Sc2O3 (Fddd, orthorhombic), O diffusion via vacancies, ion charge: -2, path: the easiest
functional: ML-HSE06 on a learned potential's paths
barrier height for migration: 1.1 eV

Nb2CuO6 (P-1, triclinic), Cu diffusion via vacancies, ion charge: 2, path: the easiest
functional: ML-r²SCAN on a learned potential's paths
barrier height for migration: 1.2 eV

In2NiO5 (P21/c, monoclinic), migration of the O interstitial, ion charge: -2, path: the easiest
functional: ML-r²SCAN+U on a learned potential's paths
barrier height for migration: 1.0 eV

PaLiS3 (C2/m, monoclinic), migration of the Li interstitial, ion charge: 2, path: the easiest
functional: ML-HSE06 on a learned potential's paths
barrier height for migration: 0.5 eV

CrNbZr (Imma, orthorhombic), migration of the Cr interstitial, path: the easiest
functional: ML-r²SCAN on a learned potential's paths
barrier height for migration: 0.4 eV

MoNiCa2O6 (Fm-3m, cubic), Ca diffusion via vacancies, ion charge: 2, path: the easiest
functional: ML-r²SCAN+U on a learned potential's paths
barrier height for migration: 2.3 eV

Mo2Cd6SmN9 (Pmn21, orthorhombic), Cd diffusion via vacancies, ion charge: 2, path: the easiest
functional: ML-HSE06 on a learned potential's paths
barrier height for migration: 1.0 eV

C2H5CdN3O5S (P-1, triclinic), N diffusion via vacancies, ion charge: 3, path: the easiest
functional: ML-HSE06 on a learned potential's paths
barrier height for migration: 1.1 eV

SrCaO2 (R-3m), Ca migration by the vacancy mechanism, charge: 2, path: the easiest
functional: ML-HSE06 on a learned potential's paths
barrier height for migration: 1.9 eV

Ca (I4/mmm, tetragonal), Ca diffusion via vacancies, path: the easiest
functional: ML-r²SCAN on a learned potential's paths
barrier height for migration: 0.3 eV

BiYRa2O6 (Fm-3m, cubic), Ra diffusion via vacancies, ion charge: 1, path: the easiest
functional: ML-r²SCAN on a learned potential's paths
barrier height for migration: 3.5 eV

NbCeKO5 (C2/c, monoclinic), Nb diffusion via vacancies, ion charge: 2, path: the easiest
functional: ML-HSE06 on a learned potential's paths
barrier height for migration: 2.1 eV

Sn2La (Pnma, orthorhombic), La diffusion via vacancies, path: the easiest
functional: ML-r²SCAN on a learned potential's paths
barrier height for migration: 1.6 eV

ZnF2 (I41/amd, tetragonal), F diffusion via vacancies, ion charge: -1, path: the easiest
functional: ML-HSE06 on a learned potential's paths
barrier height for migration: 0.3 eV

Cu3GeTa2NbO11 (C2221), Ta migration by the vacancy mechanism, charge: 2, path: the easiest
functional: ML-HSE06 on a learned potential's paths
barrier height for migration: 2.6 eV

InS (Pnnm, orthorhombic), migration of the S interstitial, path: the easiest
functional: ML-r²SCAN on a learned potential's paths
barrier height for migration: 1.0 eV